Rough figures, taken from calculations and perturbed at random

HfO2 (space group Pca21), diffusing Pd interstitials in the 0 charge state, polar orthorhombic | approximate r2SCAN | hopping barrier for long-range diffusion (along [0 0 1]): 0.63 eV
Pt, Ag(Pt) diffusing via V(Pt), fcc | approximate r2SCAN | migration barrier (in all three dimensions): 0.66 eV
Co (space group P63/mmc), titanium hopping via vacancies, hcp, on Co's site, paired with a vacancy of Co | approximate r2SCAN | migration barrier (in all three dimensions): 0.76 eV
HfSiO4, N_O with a neighbouring V_O [-1], zircon-type | approximate r2SCAN (remark: At the highest saddle the closed shell isn't the lowest electronic state) | rate-limiting migration barrier (along [0 1 0]): 4.34 eV
zinc-blende GaSb, interstitial Ni in the 0 charge state | approximate r2SCAN | hopping barrier for long-range diffusion (in all three dimensions): 0.31 eV
zinc-blende BAs, B-site Si with an adjacent B vacancy in the -2 charge state | approximate r2SCAN | migration barrier (in all three dimensions): 3.72 eV
fluorite CaF2, Ca-site Si with an adjacent Ca vacancy, q = 0 | approximate HSE06 | hopping barrier for long-range diffusion (in all three dimensions): 1.25 eV
GeO2 (space group P3121), Cu migration by the interstitial mechanism, α-quartz, charge +2, unpaired electrons: 1 | approximate HSE06 | long-range migration barrier (along [0 0 1]): 0.11 eV
TiN (space group Fm-3m), vacancy-assisted Zr on Ti sites (with V_Ti), rock-salt | approximate r2SCAN | activation energy for migration (in all three dimensions): 4.05 eV
YOF (space group R-3m), Co atom at an interstitial site carrying total charge +1, rhombohedral, unpaired electrons: 2 | approximate r2SCAN (remark: In r2SCAN the search met a form with two or more host atoms on other elements' sites, 1.6 eV under the path's top) | energy barrier for diffusion (excluding formation) (within the (0 0 1) plane): 2.12 eV
hcp Ru, Mo_Ru-V_Ru pair | approximate r2SCAN | rate-limiting migration barrier (in all three dimensions): 2.39 eV
wurtzite GaN, Mo_int [+2], unpaired electrons: 2 | approximate r2SCAN | energy barrier for diffusion (excluding formation) (within the (0 0 1) plane): 1.16 eV
AlAs (space group F-43m), Sb migration by the vacancy mechanism, zinc-blende, on As's site, paired with a vacancy of As, charge -1 | approximate HSE06 | diffusion barrier (in all three dimensions): 2.26 eV
SrTiO3, Mn_i, q = +2, tetragonal, unpaired electrons: 3 | approximate r2SCAN (remark: If the spin changes on the way, to 5 unpaired electrons, the barrier in r2SCAN in the smaller cell could be as low as 1.53 eV) | migration energy (in all three dimensions): 1.43 eV
SiC, Cu_int with charge +1, 4H | approximate HSE06 | migration barrier (in all three dimensions): 1.7 eV
MoS2 (space group P63/mmc), 0 state of Pt_i, bulk 2H | approximate HSE06 (remark: r2SCAN's barrier changed by -0.10 eV from the smaller supercell to the larger, so it may not be converged in the cell's size) | hopping barrier for long-range diffusion (within the (0 0 1) plane): 1.14 eV
ZrSiO4, Fe interstitial, q = +3, zircon-type, unpaired electrons: 5 | approximate r2SCAN | migration barrier (along [0 0 1]): 1.02 eV
bulk 2H-WS2, interstitial H atom carrying total charge +1 | approximate r2SCAN | migration energy (within the (0 0 1) plane): 0.13 eV
La2O3 (space group P-3m1), 0 state of Pd on interstitial sites, hexagonal | approximate r2SCAN | migration enthalpy (within the (0 0 1) plane): 0.02 eV
BN (space group P63/mmc), Br interstitial, q = -1, hexagonal | approximate r2SCAN | rate-limiting migration barrier (within the (0 0 1) plane): 0.12 eV
AlN, C in interstitial configuration carrying total charge -2, wurtzite | approximate r2SCAN (remark: In r2SCAN a form with the displaced host atom further from the guest, or the host further rearranged, lies up to 0.1 eV below the lowest compact form) | migration barrier (in all three dimensions): 1.81 eV
α-Al2O3, N on O moving with a neighbouring V_O with charge -1 | approximate r2SCAN (remark: At the highest saddle the closed shell isn't the lowest electronic state) | long-range migration barrier (in all three dimensions): 5.5 eV
YF3 (space group Pnma), Pt_int(+2), orthorhombic | approximate HSE06 | migration barrier (along [0 1 0]): 1.39 eV
LaAlO3 (space group R-3c), diffusing Ge interstitials in charge state +4, rhombohedral | approximate r2SCAN | kinetic barrier to long-range diffusion (along [1 2 -1]): 1.39 eV